Machine-learning estimates (not calculations).

crystal  space group  system  functional  remark  result
MnNbO4  P63cm  -  ML-PBEsol+U  -  ε(0) 31.5
orthorhombic SrV2O6  Pbcn  Nd_Sr defect  ML-hybrid DFT (HSE06)  further charges may be stable; 4f levels left out  (+/0) CTL above the VBM 2.83 eV
tetragonal SrYGe5As2  P4/mmm  -  ML-DFT (r2SCAN)  -  ΔHf -0.43 eV atom⁻¹
Ge/ZnSe0.625S0.375 heterostructure grown on GaAs(001)  -  -  ML-HSE06 with spin–orbit coupling  this method failed a lab check  ΔEv (Ge relative to ZnS0.375Se0.625) 1.62 eV
β-Al1.5In0.5O3/β-Al1.5Ga0.5O3 on β-Ga2O3(001)  -  -  an ML model of a dielectric-dependent hybrid with spin–orbit coupling  this method failed a lab check  ΔEv (β-Al1.5In0.5O3 relative to β-Al1.5Ga0.5O3) 0.03 eV
bilayer Pd2TlS3  -  -  ML-r2SCAN+rVV10  this method failed a lab check  work of separation 0.501 J/m2
monolayer MoSe2 on a Ni(111) electrode  -  -  ML-r2SCAN+rVV10  -  unrelaxed work of separation W_sep 1.24 J/m2
PbSnO3/Ca0.5Ba0.5HfO3 heterostructure grown on Ba0.5Pb0.5Sn0.5Ti0.5O3(001)  -  -  an ML model of a dielectric-dependent hybrid with spin–orbit coupling  this method failed a lab check  ΔEv (PbSnO3 relative to Ba0.5Ca0.5HfO3) 0.85 eV
amorphous SiO2/HfO2 stack with an oxide layer whose cations are 75% holmium and 25% dysprosium  -  -  ML-DFT (r2SCAN)  a learned potential made the glass; this method failed a lab check; the HfO2 is largely crystalline  change in threshold voltage -0.352 V
amorphous Zr74Sr26 oxynitride with 39% N  -  -  ML-r2SCAN with HSE06's shift  a learned potential made the glass; this method failed a lab check  predicted band gap energy by the Tauc method 3.25 eV
Ba2ZnB3F15  P21/m  -  ML-DFT (r2SCAN)  -  effective mass of holes 20.6 m_0
hexagonal V  P63/mmc  dilute Ni solute  ML-DFT (r2SCAN)  -  dissolution energy from the elemental solute -0.35 eV